Estimates, from a fitted model

# ML-estimated Debye temperature [K]; ML-estimated formation enthalpy [eV/atom]; ML-estimated melting point [K]; ML-estimated volume per atom [Å³]
F<sub>0.1</sub>Rh<sub>0.9</sub>: 441, -0.21, 1976, 13.61
BaTl2SnS4: 165, -0.96, 1064, 28.1
Y<sub>0.882</sub>Yb<sub>0.098</sub>Sb<sub>0.81</sub>Se<sub>1.21</sub>: 249, -1.52, 1689, 25.3
LaGePd: 235, -0.98, 1559, 22.4
Pd<sub>3</sub>Ir<sub>2</sub>: 348, 0.07, 1909, 14.33
Mg<sub>4</sub>Sb<sub>6</sub>Pd<sub>7</sub>: 225, -0.62, 1238, 19.23
BaGe7Pt2: 269, -0.44, 1186, 20.0
Y<sub>0.9</sub>Mn<sub>6</sub>In<sub>0.1</sub>Sn<sub>6</sub>: 309, -0.20, 1251, 18.53
Nb<sub>4</sub>ClO<sub>12</sub>: 408, -2.44, 1447, 14.11
Ca1.95GeMg0.05: 314, -0.68, 1563, 28.1
LaCu0.4Se1.4Te0.6: 228, -1.68, 1544, 26.3
HfBIr: 333, -0.92, 2401, 13.34
LuSrSi: 255, -0.61, 1736, 27.5
MgO<sub>6</sub>: 396, -0.70, 541, 12.35
Ru<sub>4</sub>Zn<sub>3</sub>CaS<sub>12</sub>: 360, -0.79, 1322, 17.57
Pd<sub>2</sub>GaLu<sub>2</sub>: 214, -0.92, 1485, 19.57